Machine-learning estimates, not calculations

formula, functional, remark, work of separation [J/m²]
BaWO4(101) (scheelite structure)–NiAl(110) interface, estimated r2SCAN+rVV10, this method failed a lab check: a work of adhesion's change between two substrates, 0.47